Machine-learning estimates for materials that may not exist (not first-principles results)

ML-r2SCAN gives Cs8NiPd5 in I-4 a C12 of 8 GPa.
ML-r2SCAN+rVV10 and r2SCAN predicts that rhombohedral HgAs2 in R3m, #160 has a C12 of 22 GPa.
ML-r2SCAN+U gives triclinic Sr2CoF6 in P-1, #2 a C12 of 50 GPa.
ML-r2SCAN predicts that trigonal La2Pt4InSn in P-3m1, #164 has a C12 of 106 GPa.